Approximate values: calculated results with some random noise added.

The approximate r2SCAN+rVV10 with HSE06 band edges ΔEc (film relative to the substrate) for Pnma LaYO3(100) on Pm-3m ScF3(110) is about 0.73 eV.
Approximate r2SCAN+rVV10 with HSE06 band edges | P-3m1 CaZn2P2(0001) on P2/c MgWO4(010) | ΔEc (film relative to the substrate) | about 0.60 eV
Within the approximate r2SCAN+rVV10 with HSE06 band edges approximation, the ΔEc (film relative to the substrate) for Pm-3m RbGeI3(110) on Fm-3m SrCl2(110) takes the value about -3.5 eV.
For the ΔEc (film relative to the substrate) for CaS (100) on top of InSe (0001) [P63/mmc], the approximate r2SCAN+rVV10 with HSE06 band edges value is about 2.53 eV.
The approximate r2SCAN+rVV10 with HSE06 band edges functional places the ΔEc (film relative to the substrate) for R-3m Ba3P2O8(0001) on P4/nmm BiOBr(001) at about 6.67 eV.
Density functional theory with approximate r2SCAN+rVV10 with HSE06 band edges puts the ΔEc (film relative to the substrate) for P4/nmm SmSF(001) on F-43m InP(100) (remark: 4f levels left out) at about -0.5 eV.
[approximate r2SCAN+rVV10 with HSE06 band edges] The ΔEc (film relative to the substrate) for HfS2 (0001) on top of Ba4Sb2O (001) is -0.83 eV.
System: MgF2 (110) on top of cubic LaAlO3 (110); functional: approximate r2SCAN+rVV10 with HSE06 band edges; ΔEc (film relative to the substrate): 1.55 eV.
For BeSiN2 (100) on top of Te2O5 (10-1), the ΔEc (film relative to the substrate) expected from approximate r2SCAN+rVV10 with HSE06 band edges is 3.9 eV.
Entry for rhombohedral Al2O3 (01-12) on top of CuInS2 (101): approximate r2SCAN+rVV10 with HSE06 band edges ΔEc (film relative to the substrate) = about 3.87 eV.
The value we adopt for the approximate r2SCAN+rVV10 with HSE06 band edges ΔEc (film relative to the substrate) of ZnSiAs2 (100) on top of InGaN2 (100) [wurtzite (11-20)] is 1.0 eV.
If approximate r2SCAN+rVV10 with HSE06 band edges is used for Ca4As2O (101) on top of Ag2BaS2 (10-11), the resulting ΔEc (film relative to the substrate) is 1.84 eV.
If approximate r2SCAN+rVV10 with HSE06 band edges is used for AlInN2 (010) [wurtzite (10-10)] on top of tetragonal GeO2 (110), the resulting ΔEc (film relative to the substrate) is 0.8 eV.
What does approximate r2SCAN+rVV10 with HSE06 band edges give for the ΔEc (film relative to the substrate) of SiC (110) [F-43m] on top of InOF (101)? 0.62 eV.
